Estimates from a network trained on simulations for known or invented materials.

When Fe4La4Mn2RuTc [P4/mmm] is calculated with ML-r2SCAN, the P(E_F) is -12 %.